Calculated results with some random noise added

{"formula": "diamond cubic silicon", "case": "Al at a substitutional site next to B at a substitutional site (Al_Si–B_Si)", "xc": "approximate HSE", "remark": "Al_Si–B_Si(0) may not be converged", "(−1/0) level relative to the valence band maximum [eV]": 0.62}